Predictions of a model fitted to DFT for known or invented materials.

## Fm-3m CaS(100) on Imm2 SrSi6N8(010)
ML-r2SCAN+rVV10 with HSE06 band edges results
barrier height for holes going from CaS to SrSi6N8: -0.18 eV